Machine-learning estimates, not calculations

Calculations on the CrB4(100)/AlO2H(100) interface with ML-estimated r2SCAN+rVV10 (remark: this method failed a lab check: work of separation) yield an interfacial work of separation of 1.12 J m⁻².

With ML-estimated r2SCAN+rVV10, we obtain for Ag(111)/V-terminated V3Si(111) (remark: this method has passed no lab check, and failed one on pairs that react) an interfacial work of separation of 2.55 J m⁻².

With ML-estimated r2SCAN+rVV10, we obtain for the Cu2ZnSnSe4(100)/CaWO4(001) interface an interfacial work of separation of 0.33 J m⁻².

Calculations on the Li(110)/cubic ZnS(110) interface with ML-estimated r2SCAN+rVV10 (remark: this method failed a lab check: work of separation) yield an interfacial work of separation of 1.18 J m⁻².

With ML-estimated r2SCAN+rVV10, we obtain for Fm-3m ThP(100) on Pm-3m ScAl3(100) an interfacial work of separation of 2.02 J m⁻².

Calculations on Cu(001)/CaMoO4(112) with ML-estimated r2SCAN+rVV10 (remark: this method failed a lab check: a work of adhesion's change between two substrates) yield an interfacial work of separation of 0.76 J m⁻².

With ML-estimated r2SCAN+rVV10, we obtain for the YAg(100)/rhombohedral InSe(0001) interface (remark: this method failed a lab check: work of separation) an interfacial work of separation of 2.48 J m⁻².

With ML-estimated r2SCAN+rVV10, we obtain for the Ti2C(111)/BaI2(001) interface (remark: this method failed a lab check: work of separation) an interfacial work of separation of 1.12 J m⁻².

Calculations on the ThN(111)/IrGe4(10-11) interface with ML-estimated r2SCAN+rVV10 yield an interfacial work of separation of 3.32 J m⁻².

Calculations on the Bi2Ir2O7(100)/SrO(100) interface with ML-estimated r2SCAN+rVV10 (remark: this method failed a lab check: work of separation) yield an interfacial work of separation of 1.04 J m⁻².

Calculations on P63/mmc Ho(10-10) on R-3m Ca2PI(0001) with ML-estimated r2SCAN+rVV10 (remark: this method failed a lab check: work of separation) yield an interfacial work of separation of 0.5 J m⁻².

With ML-estimated r2SCAN+rVV10, we obtain for the Hf2N2S(0001)/Cs2HgO2(110) interface an interfacial work of separation of 0.96 J m⁻².

With ML-estimated r2SCAN+rVV10, we obtain for the LaOF(001)/Sr2Nb2O7(010) interface an interfacial work of separation of 0.91 J m⁻².

Calculations on the LiNbO2(0001)/Ca2GeO4(010) interface with ML-estimated r2SCAN+rVV10 yield an interfacial work of separation of 1.51 J m⁻².

Calculations on the Ni2In3(01-11)/GaSb(100) interface with ML-estimated r2SCAN+rVV10 (remark: this method failed a lab check: work of separation) yield an interfacial work of separation of 1.36 J m⁻².

With ML-estimated r2SCAN+rVV10, we obtain for Nb(110)/Pd2Si(10−11) (remark: this method has passed no lab check, and failed one on pairs that react) an interfacial work of separation of 3.46 J m⁻².

With ML-estimated r2SCAN+rVV10, we obtain for Pnma Sb2S3(100) on R-3m Sr3V2O8(01-12) an interfacial work of separation of 0.44 J m⁻².

With ML-estimated r2SCAN+rVV10, we obtain for Cr(110)/Li2SiO3(100) (remark: this method failed a lab check: a work of adhesion's change between two substrates) an interfacial work of separation of 0.73 J m⁻².

With ML-estimated r2SCAN+rVV10, we obtain for the Sb2Te(0001)/Ag(100) interface an interfacial work of separation of 1.04 J m⁻².

With ML-estimated r2SCAN+rVV10, we obtain for P63/m Nb3S4(10-10) on Pa-3 PdSb2(100) an interfacial work of separation of 1.32 J m⁻².

Calculations on P4/mmm Ba2Nb5O9(001) on P4/mmm TaRu(110) with ML-estimated r2SCAN+rVV10 yield an interfacial work of separation of 2.53 J m⁻².

With ML-estimated r2SCAN+rVV10, we obtain for NiAl(110)/Sn-terminated Zr2SnC(0001) (remark: this method has passed no lab check, and failed one on pairs that react) an interfacial work of separation of 2.35 J m⁻².

With ML-estimated r2SCAN+rVV10, we obtain for the Nb(110)/CaIr2P2(10-10) interface (remark: this method failed a lab check: work of separation) an interfacial work of separation of 2.81 J m⁻².

With ML-estimated r2SCAN+rVV10, we obtain for the ThGe(100)/Ba2ZnAs2(010) interface (remark: this method failed a lab check: work of separation) an interfacial work of separation of 0.71 J m⁻².

Calculations on the Ag(111)/Bi2Al4O9(010) interface with ML-estimated r2SCAN+rVV10 (remark: this method failed a lab check: work of separation) yield an interfacial work of separation of 0.34 J m⁻².

With ML-estimated r2SCAN+rVV10, we obtain for the NbRu(101)/TaSi2(10-11) interface an interfacial work of separation of 4.3 J m⁻².

With ML-estimated r2SCAN+rVV10, we obtain for the Ni3B(001)/NbB2(11-20) interface an interfacial work of separation of 5.56 J m⁻².

With ML-estimated r2SCAN+rVV10, we obtain for the Cu(100)/CaGeN2(100) interface (remark: this method failed a lab check: work of separation) an interfacial work of separation of 2.23 J m⁻².

Calculations on the NiGe(001)/Nb2Se3(10-1) interface with ML-estimated r2SCAN+rVV10 yield an interfacial work of separation of 0.93 J m⁻².

Calculations on the Mo3Te4(01-12)/Ni(100) interface with ML-estimated r2SCAN+rVV10 yield an interfacial work of separation of 1.42 J m⁻².

Calculations on the MgAg(100)/Ru2Si(001) interface with ML-estimated r2SCAN+rVV10 yield an interfacial work of separation of 2.64 J m⁻².

Calculations on the TiSi2(111) [Fddd]/CoAl(110) interface with ML-estimated r2SCAN+rVV10 yield an interfacial work of separation of 3.38 J m⁻².